ML estimates for known or invented materials

Formula; Method; Remark; Work of separation [J/m²]
TaSi₂ (10-10)/TiSi₂ (010) [Fddd]; ML-r2SCAN+rVV10; this method failed a lab check; 3.5
Ba₃As₂O₈ (01-12)/BeF₂ (10-11); ML-r2SCAN+rVV10; this method failed a lab check; 1.1
TaB₂ (10-11)/ε-GaSe (0001); ML-r2SCAN+rVV10; this method failed a lab check; 0.4
Bi₂OS₂ (001)/LaNbO₄ (22-1); ML-r2SCAN+rVV10; this method failed a lab check; 0.7
NdAlO₃ (10-14)/FeAl₆ (111); ML-r2SCAN+rVV10; this method failed a lab check; 1.6
Fm-3m NaCl(100) on R-3c TeO3(01-12); ML-r2SCAN+rVV10; this method failed a lab check; 0.5
ZnSe (110)/TaN (10-10) [P-62m]; ML-r2SCAN+rVV10; this method failed a lab check; 1.9
Fm-3m Ag(110) on C2/m Pt3Si(11-1); ML-r2SCAN+rVV10; this method failed a lab check; 2.6
R-3 ZnTiO3(0001) on R-3m MgB9N(0001); ML-r2SCAN+rVV10; this method failed a lab check; 1.7
A15 W (111)/Be₂C (111); ML-r2SCAN+rVV10; this method failed a lab check; 3.1
P63/mmc MoS2(0001) on R-3m KLaO2(0001); ML-r2SCAN+rVV10; this method failed a lab check; 0.3
Ti₃AlC (100)/PrOCl (001); ML-r2SCAN+rVV10; this method failed a lab check; 0.7
PrOI (001)/K₂PtCl₄ (201), fit 2; ML-r2SCAN+rVV10; this method failed a lab check; 0.2
LaRu₂ (111)/InP (110); ML-r2SCAN+rVV10; this method failed a lab check; 2.1
TaRu (101)/ZrS (001); ML-r2SCAN+rVV10; this method failed a lab check; 2.3
NiSi₂ (111)/tetragonal GeO₂ (110); ML-r2SCAN+rVV10; this method failed a lab check; 1.3
Fm-3m Al(100) on Fm-3m Pd(110), fit 3; ML-r2SCAN+rVV10; this method failed a lab check; 5.0
P4/mmm TiAl(001) on R-3m Sr2NI(10-14); ML-r2SCAN+rVV10; this method failed a lab check; 1.5
Cu₃Ge (001)/Ag₂ZnSnS₄ (103); ML-r2SCAN+rVV10; this method failed a lab check; 1.2
I4/mmm Ba2ZrO4(001) on Fm-3m BaS(100); ML-r2SCAN+rVV10; this method failed a lab check; 0.6
Ni₃P (100)/CuInSe₂ (110); ML-r2SCAN+rVV10; this method failed a lab check; 1.5
P4/mmm TiAlN2(001) [rock salt (100)] on P63/mmc MoTe2(0001), fit 2; ML-r2SCAN+rVV10; this method failed a lab check; 1.0
MnTe (10-10)/rhombohedral InSe (0001), fit 2; ML-r2SCAN+rVV10; this method failed a lab check; 0.2
Pd₃Sn (100)/Ge (110), fit 4; ML-r2SCAN+rVV10; this method failed a lab check; 3.1